Estimates for ideal, clean interfaces

fcc Pt(110) grown on triclinic Ca₂V₂O₇(001) | ML-r2SCAN+rVV10 (remark: this method failed a lab check: work of separation) | work of separation W_sep: 1.26 J/m²